Surrogate-model predictions

Task: estimate the ML-r²SCAN result for interstitial barium diffusion in diamond-cubic Si (#227) (+2 charge state).
Answer: migration barrier 1.25 eV

Task: estimate the ML-HSE result for the complex formed by silver at the hafnium position and carbon at the hafnium position in m-HfO2 (remark: shallow levels aren't counted).
Answer: (2-/1-) level relative to the valence band maximum 1.86 eV

Task: estimate the ML-HSE result for the complex formed by lithium at the gallium position and interstitial nitrogen in β-Ga2O3 (#12).
Answer: association energy (Li(Ga)⁰ + N(i)²⁺ ⇌ (Li(Ga)-N(i))²⁺, positive means attraction) 2.07 eV

Q: What does ML-estimated HSE give for the complex formed by bismuth at the silicon position and calcium at the carbon position in 4H-SiC (#186)?
A: The association energy (Bi(Si)¹⁺ + Ca(C)²⁻ ⇌ (Bi(Si)-Ca(C))¹⁻, positive means attraction) is 1.78 eV.

Q: What does ML-r²SCAN give for interstitial antimony diffusion in zircon-type HfSiO4 (#141) (+1 charge state)?
A: The migration barrier is 0.59 eV.

Q: What does ML-estimated HSE give for interstitial Be next to interstitial Ni in rhombohedral LaAlO3 (R-3c)?
A: The association energy (neutral defects, positive means attraction) is 0.58 eV.

Q: What does surrogate HSE give for the complex formed by carbon at the nitrogen position and lanthanum at the aluminum position in w-AlN?
A: The association energy (Fermi energy at the conduction band edge, positive means attraction) is -0.09 eV.

Q: What does estimated HSE give for the complex formed by oxygen at the nitrogen position and interstitial potassium in h-BN?
A: The association energy (neutral defects, positive means attraction) is 2.35 eV.

Q: What does ML-r²SCAN give for interstitial aluminum diffusion in ordered zinc-blende InGaAs2 (#115) (+1 charge state)?
A: The migration barrier is 0.95 eV.

Q: What does ML-estimated r²SCAN give for interstitial sulfur diffusion in α-quartz SiO2 (#154) (+2 charge state)?
A: The migration barrier is 0.93 eV.

Task: estimate the estimated r²SCAN result for Ta migration by the interstitial mechanism in Si2N2O (Cmc21) (orthorhombic, charge +1).
Answer: migration barrier 0.9 eV

Q: What does ML-estimated r²SCAN give for S migration by the vacancy mechanism in BeO (P63mc) (wurtzite, on O's site, paired with a vacancy of O, charge +2)?
A: The migration barrier is 2.9 eV.

Task: estimate the ML-HSE result for the complex formed by aluminum at the tungsten position and selenium at the sulfur position in tungstenite (WS2) (#194).
Answer: association energy (Al(W)²⁻ + Se(S)⁰ ⇌ (Al(W)-Se(S))²⁻, positive means attraction) 0 eV

Task: estimate the surrogate HSE result for the complex formed by lanthanum at the hafnium position and scandium at the hafnium position in monoclinic HfZrO4 (#7) (an ordered alloy).
Answer: association energy (Fermi energy at mid-gap, positive means attraction) -0.12 eV

Q: What does ML-estimated r²SCAN give for vacancy-mediated antimony diffusion on the zinc sublattice in zinc-blende ZnSe (#216) (+1 charge state)?
A: The migration barrier is 1.91 eV.

Q: What does surrogate r²SCAN give for vacancy-mediated manganese diffusion on the zirconium sublattice in tetragonal ZrO2 (#137) (-4 charge state)?
A: The migration barrier is 2.94 eV.

Task: estimate the estimated HSE result for vacancy-mediated iron diffusion on the zinc sublattice in zinc-blende ZnTe (#216) (+1 charge state).
Answer: migration barrier 1.6 eV

Q: What does surrogate HSE give for the complex formed by lanthanum at the aluminum position and tellurium at the oxygen position in theta-Al2O3?
A: The association energy (neutral defects, positive means attraction) is 0.47 eV.

Task: estimate the surrogate HSE result for the complex formed by cadmium at the yttrium position and gallium at the yttrium position in cubic Y2O3 (#206) (remark: shallow levels aren't counted).
Answer: acceptor ionization energy (1-/0) 1.23 eV

Q: What does ML-predicted HSE give for the complex formed by interstitial cobalt and interstitial lithium in zinc-blende SiGe (#216) (an ordered alloy) (remark: shallow levels aren't counted)?
A: The (0/1+) level relative to the valence band maximum is 1 eV.

Task: estimate the estimated r²SCAN result for interstitial iron diffusion in rhombohedral LiTaO3 (#161) (+3 charge state).
Answer: migration barrier 1.91 eV

Task: estimate the surrogate HSE result for the complex formed by interstitial lithium and interstitial vanadium in B4 ZnO.
Answer: association energy (neutral defects, positive means attraction) -0.29 eV

Task: estimate the surrogate HSE result for the complex formed by beryllium at the germanium position and zirconium at the germanium position in argutite (GeO2).
Answer: association energy (Be(Ge)¹⁻ + Zr(Ge)⁰ ⇌ (Be(Ge)-Zr(Ge))¹⁻, positive means attraction) 0.36 eV

Q: What does estimated HSE give for the complex formed by a substitutional tellurium dopant and interstitial copper in cubic diamond (C) (remark: shallow levels aren't counted)?
A: The acceptor ionization energy (1-/0) is 4.73 eV.

Task: estimate the estimated HSE result for the complex formed by a fluorine vacancy defect and interstitial carbon in alpha-CaF2 (remark: shallow levels aren't counted).
Answer: acceptor ionization energy (1-/0) 8.3 eV

Q: What does ML-estimated HSE give for Cu on W's site next to a vacancy of W in 2H-WSe2 (P63/mmc) (remark: shallow levels aren't counted)?
A: The (1-/0) level's depth below the conduction band minimum is 1.11 eV.

Task: estimate the estimated HSE result for the complex formed by aluminum at the silicon position and scandium at the silicon position in β-Si3N4.
Answer: association energy (neutral defects, positive means attraction) 0.38 eV

Q: What does ML-estimated HSE give for the complex formed by aluminum at the gallium position and scandium at the indium position in monoclinic InGaZnO4 (#10) (an ordered alloy)?
A: The association energy (neutral defects, positive means attraction) is 0.01 eV.

Task: estimate the surrogate r²SCAN result for vacancy-mediated arsenic diffusion on the oxygen sublattice in zircon-type ZrSiO4 (#141) (+1 charge state).
Answer: migration barrier 2.75 eV

Q: What does estimated HSE give for the complex formed by hafnium at the strontium position and magnesium at the strontium position in tetragonal SrTiO3 (remark: shallow levels aren't counted)?
A: The (1+/2+) level relative to the valence band maximum is 3.31 eV.

Q: What does ML-estimated HSE give for S on O's site next to interstitial Cu in hexagonal La2O3 (P-3m1)?
A: The association energy (S(O)⁰ + Cu(i)²⁺ ⇌ (S(O)-Cu(i))²⁺, positive means attraction) is 0.5 eV.

Task: estimate the estimated HSE result for the complex formed by phosphorus at the oxygen position and sulfur at the oxygen position in cubic MgO (#225).
Answer: association energy (P(O)¹⁺ + S(O)⁰ ⇌ (P(O)-S(O))¹⁺, positive means attraction) 0.97 eV